Surrogate-model predictions for known or invented materials (not simulated directly).

ordered Ba1.5Sr1.5CaTa2O9 [P-3m1] was studied in ML-r2SCAN, where its static k value equals 39.2.
HfAs9Pd2RuPt2 [P-6m2] was studied in ML-r2SCAN, where its bulk elastic modulus equals 142 GPa.
O vacancy in La2WO6 [P212121] was studied in ML-r2SCAN with HSE06 band edges (remark: further charges may be stable), where its trap level E_t − E_v (0/+) equals 4.06 eV.
Within ML-r2SCAN and r2SCAN+rVV10, K2CuVS4 [Fddd] is found to have a static k value of 7.8.